- NaPb2LaSnSe5 (space group P1), at 300 K: ML-r²SCAN+rVV10 lattice thermal diffusivity 0.5 mm²/s
- LiLaAl4O8 (space group C2/m), at 300 K: ML-r2SCAN lattice thermal diffusivity 2.3 mm²/s
- HgF4 (space group Fm-3c), at 300 K: ML-r2SCAN lattice thermal diffusivity 0.8 mm²/s
- NiCo(SeO3)2 (space group Pmma), at 300 K: ML-r²SCAN+U lattice thermal diffusivity 1.8 mm²/s
- Mg3Si2B14 (space group Pm), at 300 K: ML-r2SCAN lattice thermal diffusivity 3.5 mm²/s
- Ba2Cd7F18 (space group P-1), at 300 K: ML-r2SCAN lattice thermal diffusivity 0.6 mm²/s
- Ra3Sr2Li20P10 (space group C2/m), at 300 K: ML-r2SCAN lattice thermal diffusivity 0.8 mm²/s
- NaCrTiO4 (space group P-1), at 300 K: ML-r²SCAN+U lattice thermal diffusivity 2.4 mm²/s
- Gd3Al2Ag2Pt4O12 (space group Pc), at 300 K: ML-r2SCAN lattice thermal diffusivity 1.6 mm²/s
- Lu2CdO4 (space group C2/m), at 300 K: ML-r2SCAN lattice thermal diffusivity 1.9 mm²/s
- NdBiO3 (space group R3c), at 300 K: ML-r2SCAN lattice thermal diffusivity 1.4 mm²/s
- CuTi2O5 (space group Cmcm), at 300 K: ML-r²SCAN+U lattice thermal diffusivity 2.2 mm²/s
- NiMg(TeO3)2 (space group C2), at 300 K: ML-r²SCAN+U lattice thermal diffusivity 1.3 mm²/s
- CaBa2F6 (space group P-31m), at 300 K: ML-r²SCAN+U lattice thermal diffusivity 1.0 mm²/s
- Sr5(PO4)3At (space group P63/m), at 300 K: ML-r2SCAN lattice thermal diffusivity 0.5 mm²/s
- ZnNd2CaS5 (space group I4/mcm), at 300 K: ML-r2SCAN lattice thermal diffusivity 0.8 mm²/s
- YBiO3 (space group R-3), at 300 K: ML-r2SCAN lattice thermal diffusivity 1.5 mm²/s
- MoB2O6 (space group Pmn21), at 300 K: ML-r²SCAN+U lattice thermal diffusivity 1.8 mm²/s
- La3PaO7 (space group Amm2), at 300 K: ML-r2SCAN lattice thermal diffusivity 1.5 mm²/s
- Dy2CuB8O16 (space group P21/c), at 300 K: ML-r2SCAN lattice thermal diffusivity 1.6 mm²/s
- SrBiO2F (space group P21/m), at 300 K: ML-r2SCAN lattice thermal diffusivity 1.5 mm²/s
- Rb4CaTi2P2O11 (space group Cc), at 300 K: ML-r2SCAN lattice thermal diffusivity 0.6 mm²/s
- Sr3Li2Mg3B6O17 (space group Amm2), at 300 K: ML-r2SCAN lattice thermal diffusivity 0.8 mm²/s
- Ag2Al2Se3S (space group C2), at 300 K: ML-r2SCAN lattice thermal diffusivity 0.4 mm²/s
- Bi2SeS2 (space group R-3m), at 300 K: ML-r²SCAN+rVV10 lattice thermal diffusivity 1.7 mm²/s
- BaNi(SO4)2 (space group C2/m), at 300 K: ML-r²SCAN+U lattice thermal diffusivity 0.6 mm²/s
- Ba5Cd3Ni2O10 (space group I41/a), at 300 K: ML-r2SCAN lattice thermal diffusivity 0.8 mm²/s
- Cs2CoS3 (space group Cmce), at 300 K: ML-r²SCAN+U lattice thermal diffusivity 0.6 mm²/s
- BaRaS2 (space group R-3m), at 300 K: ML-r²SCAN+rVV10 lattice thermal diffusivity 3.8 mm²/s
- Y3MnAl4RhS13 (space group Fmm2), at 300 K: ML-r2SCAN lattice thermal diffusivity 0.7 mm²/s
- CaTi2Co2S4O20 (space group P-1), at 300 K: ML-r²SCAN+U lattice thermal diffusivity 0.7 mm²/s
- MgCd2Se3 (space group Cc), at 300 K: ML-r²SCAN+rVV10 lattice thermal diffusivity 2.7 mm²/s